- Pm3̄m NdZn(100)/Fm3̄m Ba₂MgWO₆(100) stack: ML-r2SCAN+rVV10 (remark: this method failed a lab check) separation work 2.46 J m⁻²
- Fm3̄m NaCl(100)/Cmcm TiSi₂(021) stack: ML-r2SCAN+rVV10 (remark: this method failed a lab check) separation work 0.27 J m⁻²